Estimated by a model fitted to DFT

1. monoclinic HfO2, V_O-Li_i complex: ML-predicted HSE06 Fermi-level-dependent binding energy at the host's own trapped hole's level -0.17 eV